NiRh4Si2 (space group R-3m) was studied in ML-r²SCAN, where its elastic stiffness C33 equals 361 GPa.
Within ML-PBEsol+U, tetragonal GaVTeO$_6$ (space group P4$_2$nm) is found to have a highest shear-mode piezoelectric charge coefficient of 3.2 pC/N.